Estimates for ideal, clean interfaces

compound & theory & remark & ideal work of separation [J m-2] \\
\hline
rhombohedral KLaO$_2$ (10$\bar{1}$4) covered by rhombohedral Bi$_2$Te$_3$ (0001) & ML-r2SCAN+rVV10 & - & 0.36 \\
orthorhombic V$_2$B$_3$ (010) covered by C40 NbGe$_2$ (0001) & ML-r2SCAN+rVV10 & - & 4.31 \\
Fm-3m Pt(111) on F-43m TiCoSb(110) & ML-r2SCAN+rVV10 & this method failed a lab check: work of separation & 3.88 \\
orthorhombic MgGeN$_2$ (010) covered by C15 NdPt$_2$ (110) & ML-r2SCAN+rVV10 & this method failed a lab check: work of separation & 2.21 \\
rock-salt CdO (100) covered by palmierite-type Sr$_3$V$_2$O$_8$ (0001) & ML-r2SCAN+rVV10 & - & 0.67 \\
C15 YRh$_2$ (111) covered by tetragonal CoSn$_2$ (110) & ML-r2SCAN+rVV10 & - & 3.8 \\
hexagonal MoN (11$\bar{2}$0) covered by cubic SrTl (110) & ML-r2SCAN+rVV10 & - & 2.03 \\
L12 ScRh$_3$ (100) covered by cubic Nb$_3$Sn (111) & ML-r2SCAN+rVV10 & - & 5.01 \\
B2 TbMg (100) covered by tetragonal TiAl$_3$ (101) & ML-r2SCAN+rVV10 & - & 2.71 \\
cubic ZnSe (111)A covered by hexagonal Ni$_3$N (0001) & ML-r2SCAN+rVV10 & this method failed a lab check: work of separation & 1.64 \\
MAX-phase Ti$_2$AlN (0001) covered by hexagonal Mo$_2$GaC (0001) & ML-r2SCAN+rVV10 & - & 6.38 \\
fluorite CaF$_2$ (110) covered by cubic CdF$_2$ (110) & ML-r2SCAN+rVV10 & - & 1.67 \\
L12 NbIr$_3$ (100) covered by oP$_{10}$-CrB$_4$ (100) & ML-r2SCAN+rVV10 & - & 5.67 \\
tetragonal TiGa$_3$ (101) covered by L10 MnPt (110) & ML-r2SCAN+rVV10 & - & 3.41 \\
hexagonal Ti$_5$Si$_3$ (10$\bar{1}$0) covered by cubic TbHg (110) & ML-r2SCAN+rVV10 & - & 3.05 \\
cubic FeRh (111) covered by Mn5Si3-type Y$_5$Si$_3$ (0001) & ML-r2SCAN+rVV10 & - & 3.29 \\